Estimates, from a fitted model

For each compound: ML-estimated lattice constant a [ångströms]; ML-estimated melting point T_m [K]; ML-estimated polycrystalline bulk modulus [GPa]; ML-estimated Debye temperature [kelvins]
F₆MoSc (R3̄, rhombohedral): 6.53, 1300, 37.5, 360
Li₀.₂Ag₀.₈InS₂ (I4̄2d, tetragonal): 6.51, 1200, 51, 210
LaRhSi (P-62m): 6.41, 1700, 101, 210
CaIn₁₂Ti₃ (Pm3̄m, cubic): 6.124, 1100, 69, 220
Al0.89Y0.11N (P63mc): 4.525, 2300, 182, 790
H₅O₆Pb₂ (P3̄1m, trigonal): 6.42, 770, 55, 280
CHf₂Mg (P6₃/mmc, hexagonal): 3.235, 2200, 118, 340
LaCu3B3 (I4/mmm): 5.674, 1500, 131, 440